Estimated by a model fitted to DFT

Calculations on C2221 Y3TaO7(100) on R-3m CdCN2(01-12) with estimated r2SCAN+rVV10 yield a separation work of 0.9 J/m2.
Calculations on Immm Na<sub>2</sub>PtO<sub>2</sub> (011) with a P6<sub>3</sub>/m Nb<sub>3</sub>S<sub>4</sub> (10-10) overlayer with estimated r2SCAN+rVV10 (remark: this method failed a lab check: work of separation) yield a separation work of 1.17 J/m2.
With estimated r2SCAN+rVV10, we obtain for I-42d ZnCN<sub>2</sub> (110) with an I-42d CuGaS<sub>2</sub> (101) overlayer a separation work of 1.11 J/m2.
Calculations on Fdd2 Sr<sub>3</sub>P<sub>4</sub> (100) with a Pm-3m ScPt<sub>3</sub> (100) overlayer with estimated r2SCAN+rVV10 (remark: this method failed a lab check: work of separation) yield a separation work of 3.43 J/m2.